Machine-learning estimates for real and hypothetical materials (not first-principles results).

When Co3Fe on amorphous HfSiO4 with 2 O/nm² between them is calculated with ML-r²SCAN (remark: a learned potential made the glass; this method failed a lab check), the eWF is 4.8 eV.

We ran ML-r²SCAN on ZrO2 with a crystalline Tc overlayer (remark: a learned potential made the glass; this method failed a lab check) and found that its eWF is 4.2 eV.

We ran ML-r²SCAN on SiO2 with a CoLa overlayer (remark: a learned potential made the glass; this method failed a lab check) and found that its eWF is 2.9 eV.

When SiO2 with a Fe3Ru overlayer is calculated with ML-r²SCAN (remark: a learned potential made the glass; this method failed a lab check), the eWF is 4.3 eV.